Compound  Symmetry  Case  Method  Remark  Result
orthorhombic IrSi(010)/tetragonal SrHCl(001) interface  -  -  ML-r2SCAN+rVV10 with HSE06 band edges  this method failed a lab check  barrier height ΦBn 2.49 eV
Tm-Cu-Al compound Tm₄CuAl₁₂  Im3̄m, #229  interchange of one Tm atom and one Cu atom, charge: 0  ML-r2SCAN  -  defect formation energy E_form of a closely spaced antisite pair 2.94 eV
monolayer α-In₂Se₃ (octahedral In down) supported on Mg(0001)  -  -  ML-r2SCAN+rVV10 with HSE06 band edges  this method failed a lab check  barrier height ΦBn -0.30 eV
Cmcm LaRh(010) on Pnma YF3(101)  -  -  ML-r2SCAN+rVV10 with HSE06 band edges  this method failed a lab check  barrier height ΦBn 2.43 eV
HfGe2 on diamond(001)  -  -  ML-r2SCAN  -  specific interface energy γi 3.14 J/m^2
orthorhombic LiC(011) grown on orthorhombic BaZnF₄(010)  -  -  ML-r2SCAN+rVV10  this method failed a lab check  work of separation per unit area 0.54 J/m^2
Nb₅In₃Ni₅Ge₂Rh₅  Pm, #6  -  ML-r2SCAN  -  formation energy from the elements -0.40 eV atom⁻¹
a-SiO₂/(Pm,Zr)Ox/a-HfO₂ (Pm:Zr = 50:50 in the interlayer)  -  -  ML-r2SCAN  a learned potential made the glass; this method failed a lab check; the HfO2 is largely crystalline  threshold voltage shift -0.329 V
TiSi₂(001) [Cmcm]/rhombohedral B(011̄2) interface, lattice match 2  -  -  ML-r2SCAN+rVV10 with HSE06 band edges  this method failed a lab check  barrier height ΦBn 1.21 eV
radium cerium sulfide RaCeS₃  Pnma, #62  -  ML-r2SCAN+rVV10  without LO-TO splitting  top zone-centre optical mode 348 cm-1
Zn₁₆H₂₁ClSeRu  P1̄, #2  -  ML-r2SCAN+rVV10  -  hole effective mass mh* 2.98 mₑ
largely disordered Rh₃Y on a-HfO₂  -  -  ML-r2SCAN  a learned potential made the glass; this method failed a lab check  effective work function (EWF) 4.13 eV